1. FeAs2F8 (P-1, triclinic): ML-r²SCAN+U+rVV10 shifted to the HSE06 gap direct optical absorption coefficient α at λ = 589 nm 0.0 per μm
2. RbKFrSbBr6 (Pmn21, orthorhombic): ML-r²SCAN shifted to the HSE06 gap with spin–orbit coupling direct optical absorption coefficient α at λ = 589 nm 0.0 per μm
3. ZrTh3Ca7Ge7O29 (P21, monoclinic): ML-r²SCAN shifted to the HSE06 gap direct optical absorption coefficient α at λ = 589 nm 0.0 per μm
4. Ag6ClF5 (C2/m, monoclinic): ML-r²SCAN shifted to the HSE06 gap direct optical absorption coefficient α at λ = 589 nm 0.2 per μm
5. C4H12CoO9 (Cc, monoclinic): ML-r²SCAN+U+rVV10 shifted to the HSE06 gap direct optical absorption coefficient α at λ = 589 nm 0.0 per μm
6. YN3O9 (R3, rhombohedral): ML-r²SCAN shifted to the HSE06 gap direct optical absorption coefficient α at λ = 589 nm 0.0 per μm
7. ordered BeTe0.5Se0.5 (I-42d, tetragonal): ML-r²SCAN shifted to the HSE06 gap direct optical absorption coefficient α at λ = 589 nm 0.0 per μm
8. WCaPbBaO6 (F-43m, cubic): ML-r²SCAN shifted to the HSE06 gap direct optical absorption coefficient α at λ = 589 nm 0.0 per μm
9. Tl3TbCl12 (P3112, trigonal): ML-r²SCAN+rVV10 shifted to the HSE06 gap direct optical absorption coefficient α at λ = 589 nm 0.0 per μm
10. TaCu3SeS3 (R3m, rhombohedral): ML-r²SCAN shifted to the HSE06 gap direct optical absorption coefficient α at λ = 589 nm 0.0 per μm
11. MgCs2GeBr6 (Fm-3m, cubic): ML-r²SCAN+rVV10 shifted to the HSE06 gap direct optical absorption coefficient α at λ = 589 nm 0.0 per μm
12. Ni3Zr3Er2K6Cl2O14 (P-1, triclinic): ML-r²SCAN shifted to the HSE06 gap direct optical absorption coefficient α at λ = 589 nm 0.0 per μm
13. RbMg4B3O9 (Pnma, orthorhombic): ML-r²SCAN shifted to the HSE06 gap direct optical absorption coefficient α at λ = 589 nm 0.0 per μm
14. LuCo3O6 (C2/m): ML-r²SCAN+U shifted to the HSE06 gap direct optical absorption coefficient α at λ = 589 nm 0.0 per μm
15. Cu4Mn4NpPuO10 (I4/m, tetragonal): ML-r²SCAN shifted to the HSE06 gap direct optical absorption coefficient α at λ = 589 nm 6.6 per μm
16. Nb5RbSbPO17 (C2/c, monoclinic): ML-r²SCAN shifted to the HSE06 gap direct optical absorption coefficient α at λ = 589 nm 0.0 per μm